These calculated values have been blurred a little, so none is exact.

For interstitial Ge (Ge_i) diffusion in zinc-blende ZnTe (F-43m, net charge 0) (remark: The lowest form's or the saddle's largest moves, in the smaller cell and then in HSE06, add up to over 0.8 Å, so HSE06's value is less sure), the migration barrier (in all three dimensions) at the approximate HSE06 level of theory is 0.03 eV.
The approximate HSE06 prediction for the binding energy (positive if they attract) (between neutral defects) of Ca on Ga's site next to Fe on Ga's site in β-Ga2O3 (C2/m) is 1.1 eV.
In this work, the segregation energy per defect for a Cu Σ11(113) GB with a vacancy at the compressed site (2× supercell) at the approximate r²SCAN (Ansatz, relaxing) level is about 0.08 eV.
The approximate r2SCAN vacancy formation energy for Ta migration by the vacancy mechanism in Ni (Fm-3m, fcc, on Ni's site, paired with a vacancy of Ni) is 1.62 eV.
Note on carbon replacing germanium or silicon at the interface of Si0.5Ge0.5 grown on (001)-oriented germanium (incorporated dose: 1.55x10^14 at/cm2) (remark: the alloy is an ordered stand-in): segregation energy (from the interior of Ge) with approximate HSE06 is -0.3 eV.
Checked the approximate HSE06 energy relative to the main interface site (in place of Ge, in the interior of Ge) for S_Ge at the GaAs/Ge(110) heterointerface (incorporated dose: 1.46x10^14 at/cm2) (remark: another sort of site lies lower) and got about 0.48 eV.
When interstitial Al (Al_i) diffusion in rhombohedral lithium tantalate (R3c, triply positive) is treated with approximate HSE06, the migration barrier (within the (0 0 1) plane) is 2.04 eV.
The entry for the Sn-doped a-Ni0.50(Si,Ge)0.50/Si0.5Ge0.5 contact (sample 2, dopant on Ge site 4 in plane 3, next to 4 Si) records the approximate r²SCAN (VASP, relaxed) segregation energy from the bulk as -0.09 eV.
